At the ML-r2SCAN with HSE06 band edges level, interstitial H in AgScSe2 [P-3m1] (in the growth that favours it most) (remark: further charges may be stable) shows a formation energy with Fermi level in mid gap of 1.96 eV.